# Learned estimates of DFT results for real and hypothetical materials (not first-principles results)

[ML-DFT-HSE06] Sr2InOsO6 [P2_1/c, monoclinic]: ε_inf = 4.6
[ML-DFT-r2SCAN] Co0.52Ti0.14B0.2P0.14 metallic glass (remark: a learned potential made the glass): mass density ρ_m = 7.0 g/cm³